# Machine-learning estimates for known or invented materials (not calculations)

* orthorhombic ScTi2Ru [Immm, #71]: ML-DFT-r2SCAN ΔE_f -0.39 eV/atom